Machine-learning estimates, not calculations

According to ML-estimated r2SCAN, Cl migration by the interstitial mechanism in MgO in Fm-3m (rock-salt, charge +1) has a migration barrier of 1.47 eV. At the surrogate r2SCAN level, Ca migration by the interstitial mechanism in GeO2 in P42/mnm (rutile, charge +2) shows a migration barrier of 0.44 eV. According to estimated HSE06, Al interstitial migration in zinc-blende InP in F-43m (singly positive) has a migration barrier of 1.2 eV. According to estimated r2SCAN, He interstitial migration in 3C-CSi in F-43m (doubly positive) has a migration barrier of 1.96 eV. At the ML-r2SCAN level, vacancy-mediated Nb diffusion on the Pt sublattice in fcc Pt in Fm-3m shows a migration barrier of 1.43 eV. According to ML-estimated r2SCAN, vacancy-mediated Hf diffusion on the Ag sublattice in fcc Ag in Fm-3m has a migration barrier of 0.75 eV. According to estimated r2SCAN, vacancy-mediated Sr diffusion on the B sublattice in zinc-blende AsB in F-43m (doubly positive) has a migration barrier of 3.5 eV. At the estimated HSE06 level, In interstitial migration in monoclinic HfO2 in P21/c (singly positive) shows a migration barrier of 2.18 eV. At the ML-predicted r2SCAN level, Ta interstitial migration in bixbyite O3Sc2 in Ia-3 (doubly positive) shows a migration barrier of 2.27 eV. At the ML-estimated r2SCAN level, Mn interstitial migration in anatase O2Ti in I41/amd (singly positive) shows a migration barrier of 1.01 eV. At the ML-estimated r2SCAN level, Cr migration by the interstitial mechanism in CaF2 in Fm-3m (fluorite-type, charge +3) shows a migration barrier of 2.29 eV. At the ML-predicted r2SCAN level, vacancy-mediated Se diffusion on the Ni sublattice in orthorhombic NiSi in Pnma shows a migration barrier of 2.39 eV. At the estimated r2SCAN level, vacancy-mediated S diffusion on the As sublattice in zinc-blende AsGa in F-43m (singly negative) shows a migration barrier of 2.62 eV. According to estimated r2SCAN, vanadium migration by the interstitial mechanism in GaP in F-43m (zinc-blende, charge +1) has a migration barrier of 1.07 eV. At the estimated r2SCAN level, Sb interstitial migration in wurtzite BeO in P63mc (singly negative) shows a migration barrier of 1.5 eV. At the estimated r2SCAN level, Sr migration by the interstitial mechanism in GaN in P63mc (wurtzite, charge +2) shows a migration barrier of 1.14 eV. At the ML-estimated HSE06 level, Fe interstitial migration in rhombohedral LiO3Ta in R3c (doubly positive) shows a migration barrier of 1.66 eV. At the ML-predicted r2SCAN level, Ag interstitial migration in diamond-cubic C in Fd-3m (net charge 0) shows a migration barrier of 3.64 eV. According to ML-predicted HSE06, Mn migration by the interstitial mechanism in GaSb in F-43m (zinc-blende, charge +1) has a migration barrier of 0.43 eV. According to ML-predicted r2SCAN, Hf interstitial migration in zinc-blende CdTe in F-43m (doubly positive) has a migration barrier of 1.12 eV. According to estimated r2SCAN, Ge migration by the vacancy mechanism in ZrO2 in P42/nmc (tetragonal, on Zr's site, paired with a vacancy of Zr, charge -4) has a migration barrier of 2.83 eV. At the surrogate r2SCAN level, vacancy-mediated C diffusion on the As sublattice in zinc-blende AlAs in F-43m (net charge 0) shows a migration barrier of 2.61 eV. At the ML-predicted r2SCAN level, Sc interstitial migration in corundum Al2O3 in R-3c (singly positive) shows a migration barrier of 2.61 eV. At the estimated HSE06 level, Au interstitial migration in diamond-cubic Si in Fd-3m (net charge 0) shows a migration barrier of 0.35 eV.